A fitted model's guesses for real and hypothetical materials (not first-principles results):

Task: estimate the ML-r2SCAN result for Sc9Al3N2 (space group P-3m1).
Answer: B$_{0}$ 93 GPa

Q: What does ML-r2SCAN give for As1 Ca4 Ge1 (space group #123)?
A: The estimated band-gap energy is 0.00 eV.

Task: estimate the ML-r2SCAN+rVV10 result for I41/amd YSi2(103) on I4/mcm Mo2B(101), fit 2 (remark: this method failed a lab check).
Answer: work of separation 3.65 J/m^2

Q: What does ML-r2SCAN give for the (0001) face of Al3 Ir1 Mg2 (space group #194)?
A: The specific surface energy is 1.30 J/m^2.